Note: every value here is a machine-learned estimate of the named method's result; none was calculated or measured. Some random noise has been added.

[ML-r2SCAN] The interfacial work of separation (both surfaces relaxed, impurity retained by the one that binds it more strongly) for the RuAl(110)-on-YF3(001) (β-YF3 structure) interface carrying 8.0e14 atoms/cm² of F (remark: not checked against measurements) is about 0.4 J/m².
At the ML-HSE06 level, the pair dissociation energy (energy needed to split the neutral pair into isolated neutral defects) for the centre in litharge-type SnO resulting from the capture of Ag at an interstitial site by the O monovacancy is 0.8 eV.
The table lists the ML-r2SCAN interfacial segregation energy for Be on the Si sublattice at the buried interface of Re-covered Si(001) (remark: an idealized interface) as -1.9 eV.
The ML-r2SCAN segregation energy (dopant energy at the best interface site minus that inside the semiconductor) for an extra Mo atom between lattice sites at the interface that Ge(001) forms with V (remark: an idealized interface) is about -3.4 eV.
For the CaAl2/Si(111) interface with the Cr interstitial (remark: an idealized interface), the segregation energy (dopant energy at the best interface site minus that inside the semiconductor) at the ML-r2SCAN level of theory is about -0.9 eV.
Here the relaxed work of separation for the Fe(110)/Pd-ended delafossite-type PdCoO2(0001) junction incorporating P at an areal density of 11.7 nm^-2 (remark: not checked against measurements) is given by ML-r2SCAN as 4.2 J/m2.
With ML-r2SCAN+rVV10, the relaxed work of separation (impurity left on the energetically preferred surface) for the TiN(001)/Si-ended V3Si(111) (A15 structure) interface after the addition of Mn at an areal density of 7.9 nm^-2 (remark: this method has passed no lab check, and failed one on pairs that react) is 3.2 J/m².
Property: solute segregation energy (energy with the dopant at its preferred interface site less that with it in the semiconductor); system: one Nb atom in an interstitial position at the interface of Si(001) with an overlayer of Sc (remark: an idealized interface); ML-r2SCAN value: -1.81 eV.
For the nearest-neighbour configuration of Ta on a host lattice site and the Hf_Si substitutional defect in silicon, the binding energy (drop in energy from two distant neutral defects to one neutral pair) expected from ML-HSE06 is 2.1 eV.
In the ML-HSE06 description of S at an interstitial site adjacent to substitutional N in Ge, the neutral-pair binding energy is 2.10 eV.
As for a defect pair in Hf0.5Zr0.5O2 in hafnia's polar orthorhombic form, with Hf and Zr in alternate (001) planes with the O monovacancy next to one Ba atom in place of a host Hf atom, the pair binding energy (energy of the isolated neutral defects minus that of the neutral pair) with ML-HSE06 comes out at 6.7 eV.
This section concerns one Zr atom in an interstitial position at the interface of Si(001) with an overlayer of Ga (remark: an idealized interface), whose interface segregation energy in ML-r2SCAN is -2.4 eV.
The short answer is that the ML-HSE06 total binding energy (fully separated minus clustered, neutral charge states throughout) for a single Te2SnV defect in germanium is 5.40 eV.
Checked the ML-HSE06 attachment energy (one extra neutral interstitial joining a neutral cluster, positive if bound) for the complex formed when the Ru_i defect joins a single C4V defect in silicon and got about 1.2 eV.
We consider the SbV cluster in silicon after capturing the Hf_i defect, for which the ML-HSE06 interstitial binding energy (relative to the existing neutral cluster and a distant neutral interstitial, positive if bound) is 3.20 eV.
Q: What is the ML-r2SCAN relaxed separation work (lower of the values for leaving the impurity on the film or on the substrate) for Ag(111) bonded to Ca-ended orthorhombic perovskite-type CaTiO3(010) with 1.4e15 O atoms per square centimetre in between (remark: not checked against measurements)? A: 1.3 J/m2.
